Surrogate-model predictions

estimated r2SCAN+rVV10 predicts that P63/mmc Nb2AlC(0001) on I41/amd MoB(001) has a W_sep of 5.7 J/m^2.

estimated r2SCAN+rVV10 predicts that the interface between Pd(001) and Zr-ended orthorhombic perovskite-type SrZrO3(010) (remark: this method failed a lab check: a work of adhesion's change between two substrates) has a W_sep of 1.5 J/m^2.

estimated r2SCAN+rVV10 gives P4/mmm PdHg(101) on Cmce FeSi2(201) (remark: this method failed a lab check: work of separation) a W_sep of 2.5 J/m^2.

estimated r2SCAN+rVV10 predicts that the interface between Os(0001) and Al2O3(11−20) (corundum type) (remark: this method failed a lab check: a work of adhesion's change between two substrates) has a W_sep of 1.5 J/m^2.

estimated r2SCAN+rVV10 predicts that orthorhombic SnS(100) on orthorhombic CaBr2(010) has a W_sep of 0.2 J/m^2.

estimated r2SCAN+rVV10 gives trigonal CaZn2As2(0001) on monoclinic V2O5(001) a W_sep of 0.6 J/m^2.

estimated r2SCAN+rVV10 predicts that face-centered cubic Ni(110) on hexagonal MoTe2(0001) (remark: this method failed a lab check: work of separation) has a W_sep of 1.5 J/m^2.

estimated r2SCAN+rVV10 gives L12 NbRh3(100) on cubic CoSi2(110) a W_sep of 4.5 J/m^2.

estimated r2SCAN+rVV10 gives L21 Co2FeGa(100) on tetragonal Mn2Au(001) a W_sep of 3.8 J/m^2.

estimated r2SCAN+rVV10 gives C2/m Ti8Se3(001) on Fd-3m Ge(110) (remark: this method failed a lab check: work of separation) a W_sep of 2.5 J/m^2.

estimated r2SCAN+rVV10 predicts that rock-salt ThGe(100) on cubic K2O(110) (remark: this method failed a lab check: work of separation) has a W_sep of 1.5 J/m^2.

estimated r2SCAN+rVV10 predicts that orthorhombic ScGe(111) on trigonal SrMg2As2(10-11) (remark: this method failed a lab check: work of separation) has a W_sep of 0.9 J/m^2.

estimated r2SCAN+rVV10 gives Co2Si-type Ni2Ge(100) on cubic Cu3Au(100) a W_sep of 3.2 J/m^2.

estimated r2SCAN+rVV10 predicts that hexagonal YCu5(10-10) on monoclinic HfZrO4(001) [ferroelectric hafnia (100)] (remark: this method failed a lab check: work of separation) has a W_sep of 1.8 J/m^2.

estimated r2SCAN+rVV10 gives cubic GaAs(100) on polar orthorhombic ZrO2(100) a W_sep of 0.6 J/m^2.

estimated r2SCAN+rVV10 gives hexagonal SrPd5(0001) on B2 PrCd(111) a W_sep of 4.1 J/m^2.

estimated r2SCAN+rVV10 gives Pmmn Cu3Al(001) on I41/a CaMoO4(101) (remark: this method failed a lab check: work of separation) a W_sep of 0.9 J/m^2.

estimated r2SCAN+rVV10 predicts that cubic HfW2(100) on orthorhombic Bi2O2S(110) (remark: this method failed a lab check: work of separation) has a W_sep of 2.9 J/m^2.

estimated r2SCAN+rVV10 gives rhombohedral MoB2(10-11) on cubic Ag2O(110) (remark: this method failed a lab check: work of separation) a W_sep of 3.4 J/m^2.

estimated r2SCAN+rVV10 predicts that the interface between Sr(001) and MnP-type PtSi(210) (remark: this method has passed no lab check, and failed one on pairs that react) has a W_sep of 2.2 J/m^2.

estimated r2SCAN+rVV10 predicts that P42/nmc Nb4O5(201) on Pnnm RuSb2(010) (remark: this method failed a lab check: work of separation) has a W_sep of 1.7 J/m^2.

estimated r2SCAN+rVV10 predicts that face-centered cubic Ni(111) on cubic Ti2C(110) has a W_sep of 3.7 J/m^2.

estimated r2SCAN+rVV10 gives cubic Ir(100) on trigonal Si3N4(10-10) (remark: this method failed a lab check: work of separation) a W_sep of 3.3 J/m^2.

estimated r2SCAN+rVV10 gives hexagonal LiO(0001) on monoclinic MnPS3(001) a W_sep of 0.4 J/m^2.